A fitted model's guesses (not first-principles results)

[ML-r2SCAN] Sr4Ir2Cu in R-3m: stiffness matrix element C11 = 71 GPa
[ML-r2SCAN] Sr2Cu5Mg4 in Fmmm: interband part of Im ε(ω) at a photon energy of 1.25 eV = 22
[ML-r2SCAN] SmCaPO in R-3m, at 300 K: lattice thermal diffusivity (D_lat) = 3.2 mm²/s
[ML-r2SCAN shifted to the HSE06 gap] Ba3Pt2H12 in P-3m1: ideal solar cell efficiency η (thickness L = 0.5 μm, direct absorption) = 5 %
[ML-r2SCAN] Ca3FeSnGe4 in Pmmn: imaginary part of the relative permittivity at 633 nm = 19
[ML-r2SCAN] La2RuSi10 in C2/m: ε1 at 633 nm = 8
[ML-r2SCAN+rVV10] Ba2SrCrBi2O3 in P2/m: ε1 at 633 nm = 6
[ML-r2SCAN] KLu(BO3)2 in P42/m, at 300 K: phonon frequency below which 50% of the heat is carried = 49 cm-1